Estimated by a model fitted to DFT

{"formula": "Fm-3m Ag(111) on Fm-3m Au(110)", "xc": "ML-estimated r2SCAN+rVV10", "interface separation energy [J m-2]": 2.3}
{"formula": "Ti3SiC2(0001)/Pt6Si5(001) interface", "xc": "ML-estimated r2SCAN+rVV10", "interface separation energy [J m-2]": 4.7}